A fitted model's guesses for possibly hypothetical materials (not calculations)

RbPaOCl4 [C2/m] was studied in ML-r2SCAN+rVV10, where its estimated band gap equals 3.06 eV.
BaGa2O3S [Imm2] was studied in ML-r²SCAN, where its low-frequency dielectric constant equals 11.6.
glassy 94.2SiO2·3.7Ta2O5·2.1La2O3 was studied in ML-r²SCAN (remark: a learned potential made the glass), where its ΔEf equals -2.96 eV/atom.
Sc6Na21O11 [Cmmm, #65] was studied in ML-r²SCAN, where its estimated band gap equals 0.00 eV.